Machine-learning estimates, not calculations

SrCuAs(11-20) (P6_3/mmc) with a Pt(111) (Fm-3m) overlayer was studied in ML-estimated r²SCAN+rVV10 (remark: this method failed a lab check: work of separation), where its work of separation equals 2.66 J m-2.

AlN(10−10) (wurtzite structure) with a Na(110) overlayer was studied in ML-estimated r²SCAN+rVV10 (remark: this method failed its lab check), where its work of separation equals 1.01 J m-2.

Within ML-estimated r²SCAN+rVV10, V2B3(111) (Cmcm) with a Pm(0001) (P6_3/mmc) overlayer is found to have a work of separation of 3.3 J m-2.

YZn(111) (Pm-3m) with a ScNi2(111) (Fd-3m) overlayer was studied in ML-estimated r²SCAN+rVV10, where its work of separation equals 3.66 J m-2.

Si(110) (Fd-3m) with a CaZnF4(001) (I4_1/a) overlayer was studied in ML-estimated r²SCAN+rVV10, where its work of separation equals 1.18 J m-2.

Within ML-estimated r²SCAN+rVV10, C2/m Ni3Sn4(100) on Fm-3m Rh(110) is found to have a work of separation of 3.98 J m-2.

Within ML-estimated r²SCAN+rVV10, RuSb2(110) (Pnnm) with a TiSi(001) (Pnma) overlayer (remark: this method failed a lab check: work of separation) is found to have a work of separation of 1.5 J m-2.

Within ML-estimated r²SCAN+rVV10, LaAlO3(01-12) (R-3c) with a MoS2(0001) (R3m) overlayer is found to have a work of separation of 0.45 J m-2.

Within ML-estimated r²SCAN+rVV10, HfN(100) (Fm-3m) with a CoSi(110) (P2_13) overlayer is found to have a work of separation of 2.35 J m-2.

Within ML-estimated r²SCAN+rVV10, PrN(100) (Fm-3m) with a K2Pt(110) (Fm-3m) overlayer is found to have a work of separation of 0.74 J m-2.

R-3m MgCN2(01-12) on P4/nmm LaCuOSe(101) was studied in ML-estimated r²SCAN+rVV10, where its work of separation equals 0.58 J m-2.

Fm-3m Cu(111) on F-43m InSb(110) was studied in ML-estimated r²SCAN+rVV10 (remark: this method failed a lab check: work of separation), where its work of separation equals 1.5 J m-2.

Ti-terminated Ti2SnC(0001) (211 MAX structure) with an Ag(001) overlayer was studied in ML-estimated r²SCAN+rVV10 (remark: this method has passed no lab check, and failed one on pairs that react), where its work of separation equals 3.38 J m-2.

ReB2(11−20) (rhenium diboride structure) with a Sr(111) overlayer was studied in ML-estimated r²SCAN+rVV10 (remark: this method has passed no lab check, and failed one on pairs that react), where its work of separation equals 2.58 J m-2.

Within ML-estimated r²SCAN+rVV10, AgInS2(110) (I-42d) with an InGaN2(110) (Pmc2_1) [wurtzite (10-10)] overlayer is found to have a work of separation of 1.14 J m-2.

Within ML-estimated r²SCAN+rVV10, ZnAs(001) (Pbca) with a LiZn(111) (Fd-3m) overlayer (remark: this method failed a lab check: work of separation) is found to have a work of separation of 1.31 J m-2.

AgMg(110) on Si3N4(0001) (β-silicon nitride structure) was studied in ML-estimated r²SCAN+rVV10 (remark: this method failed its lab check), where its work of separation equals 1.72 J m-2.

P63/mmc Ti(0001) on Fm-3m InTe(100) was studied in ML-estimated r²SCAN+rVV10, where its work of separation equals 2.41 J m-2.

Within ML-estimated r²SCAN+rVV10, KNdS2(0001) (R-3m) with a NiMnSb(100) (F-43m) overlayer (remark: this method failed a lab check: work of separation) is found to have a work of separation of 0.4 J m-2.

Within ML-estimated r²SCAN+rVV10, AlN(10−10) (wurtzite structure) with a Rh(001) overlayer (remark: this method failed its lab check) is found to have a work of separation of 3.26 J m-2.

Y2C(0001) (R-3m) with a MgCu2(111) (Fd-3m) overlayer was studied in ML-estimated r²SCAN+rVV10, where its work of separation equals 2.88 J m-2.

AgGaSe2(101) (I-42d) with a SrCuAs(10-10) (P6_3/mmc) overlayer was studied in ML-estimated r²SCAN+rVV10, where its work of separation equals 0.68 J m-2.

Pnma Bi2S3(100) on Fm-3m CaF2(110) was studied in ML-estimated r²SCAN+rVV10, where its work of separation equals 0.33 J m-2.

Within ML-estimated r²SCAN+rVV10, P42/mnm IrO2(110) on R-3m RbNdSe2(10-14) (remark: this method failed a lab check: work of separation) is found to have a work of separation of 1.38 J m-2.

Within ML-estimated r²SCAN+rVV10, Al(100) (Fm-3m) with a Mo2GaC(10-12) (P6_3/mmc) overlayer is found to have a work of separation of 2.69 J m-2.

R-3m AgScO2(01-12) on R3c ZnSnO3(11-20) was studied in ML-estimated r²SCAN+rVV10, where its work of separation equals 1.2 J m-2.

Within ML-estimated r²SCAN+rVV10, Xe(100) (Fm-3m) with a Bi2MgO6(100) (P4_2/mnm) overlayer is found to have a work of separation of 0.2 J m-2.

Within ML-estimated r²SCAN+rVV10, ZnAl2O4(110) (Fd-3m) with an IrO2(100) (P4_2/mnm) overlayer (remark: this method failed a lab check: work of separation) is found to have a work of separation of 2.48 J m-2.

Within ML-estimated r²SCAN+rVV10, YH2(111) (Fm-3m) with a Ti(0001) (P6_3/mmc) overlayer is found to have a work of separation of 2.4 J m-2.

Within ML-estimated r²SCAN+rVV10, C(0001) (P6_3/mmc) with a Cu(100) (Fm-3m) overlayer is found to have a work of separation of 0.45 J m-2.

Within ML-estimated r²SCAN+rVV10, NiO(100) (Fm-3m) with a TaP(001) (I4_1md) overlayer (remark: this method failed a lab check: work of separation) is found to have a work of separation of 1.77 J m-2.

Within ML-estimated r²SCAN+rVV10, SiC2N4(111) (Pn-3m) with an Er(0001) (P6_3/mmc) overlayer (remark: this method failed a lab check: work of separation) is found to have a work of separation of 2.26 J m-2.